Surrogate-model predictions

| crystal | symmetry | system | method | result |
|---|---|---|---|---|
| diamond (C) | - | complex of interstitial Fe and a Li_i interstitial | estimated HSE06 | fixed-charge binding energy (q = 0) 2.54 eV |
| 2H-WS2 | P63/mmc | one Li atom in an interstitial position directly beside Cl at a site normally held by S | surrogate HSE06 | binding energy of the complex formed via Cl_S(0) + Li_i(+1) + e⁻ → Cl_S–Li_i(0) 0.07 eV |
| wurtzite BeO | - | nearest-neighbor pair of fluorine on the oxygen site and carbon replacing an oxygen atom | ML-estimated HSE06 | binding energy (attraction positive) for C_O(0) + F_O(+1) → C_O–F_O(+1) 0.33 eV |
| monoclinic HfO2 | - | tin substituting for hafnium next to interstitial nitrogen | estimated HSE06 | pair binding energy at total charge -5 -0.76 eV |
| rutile SnO2 | - | C on O's site next to interstitial Li | surrogate HSE06 | binding energy (positive if they attract) (C_O(+2) + Li_i(+1) → C_O–Li_i(+3)) -0.46 eV |
| HfZrO4 | Pc | nearest-neighbor pair of a W_Hf substitution and a Ca_Hf substitution, an ordered alloy | estimated HSE06 | E_B (neutral) 5.14 eV |
| α-quartz SiO2 | P3221 | Sn_Si-Sn_Si complex | surrogate HSE06 | stabilization energy of the pair in Sn_Si(0) + Sn_Si(0) + h⁺ → Sn_Si–Sn_Si(+1) -0.09 eV |
| HfSiO4 | I41/amd | Ga_Hf-P_O complex | surrogate HSE06 | binding energy of the complex formed via Ga_Hf(-1) + P_O(-1) → Ga_Hf–P_O(-2) 0.59 eV |
| zinc-blende GaAs | - | Be on Ga's site next to interstitial F | ML-predicted HSE06 | complex binding energy with E_F at mid-gap -0.22 eV |
| sapphire (Al2O3) | - | Be replacing an Al atom next to a Sb_Al substitution | estimated HSE06 | energy released by the reaction Be_Al(0) + Sb_Al(+2) → Be_Al–Sb_Al(+2) 0.45 eV |
| MgO | Fm-3m | beryllium atom at an interstitial site beside a fluorine atom occupying an oxygen site | surrogate HSE06 | binding energy, neutral complex from neutral partners 0.68 eV |
| bixbyite Y2O3 | - | nearest-neighbour pair of a single Mn interstitial and the Si_Y substitutional defect | ML-HSE06 | stabilization energy of the pair in Si_Y(+1) + Mn_i(+2) → Si_Y–Mn_i(+3) 0.66 eV |
| sinoite (Si2N2O) | - | complex of Ga in place of one O atom and substitutional Nb on the Si sublattice | surrogate HSE06 | complex binding energy for total charge +1 1.5 eV |
| hexagonal La2O3 | - | V_O defect immediately neighbouring C at a site normally held by La | ML-HSE06 | fixed-charge binding energy for C_La(-4) + v_O(0) → C_La–v_O(-4) 1.54 eV |
| fluorite CaF2 | - | single C interstitial and the Si-on-Ca substitution side by side | ML-estimated HSE06 | complex binding energy, Si_Ca(+2) + C_i(-1) → Si_Ca–C_i(+1) 3.49 eV |
| ZB InP | - | complex of Sb on the In site and a Cu atom at an interstitial site | ML-HSE06 | binding energy (positive if they attract) (Sb_In(+1) + Cu_i(+1) + e⁻ → Sb_In–Cu_i(+1)) -0.01 eV |